Crystal & Space group & System & Method & Remark & Result \\
\hline
monoclinic molybdenum dichloride dioxide (MoO$_{2}$Cl$_{2}$) & C2/m, monoclinic & interstitial Mo (Mo$_{\mathrm{i}}$) diffusion, ion charge: 2, path: the easiest & ML-r²SCAN on a learned potential's paths & - & barrier height for migration 1.2 eV \\
C$_{49}$-TiSi$_{2}$ in contact with SiGe(110) & - & - & ML-r2SCAN & - & interfacial energy σ 1.4 J/m^2 \\
monoclinic AuNb$_{3}$ & C2/m, monoclinic & (1 0 0) surface & ML-r2SCAN & - & surface energy per unit area 2.2 J/m^2 \\
Ba4Ti3O10 & Fmm2 & Al on Ti's site, in the growth that favours it most & ML-r²SCAN with HSE06 band edges & further charges may be stable & formation energy with the Fermi level at midgap 0.2 eV \\